- Zr3ON [C2/m, #12], neutral V_Zr center, Zr-rich conditions: ML-DFT-r2SCAN formation energy E_f 2.19 eV
- YCrS3 [Pnma, #62], neutral V_S center, S-rich conditions: ML-DFT-r2SCAN formation energy E_f 2.83 eV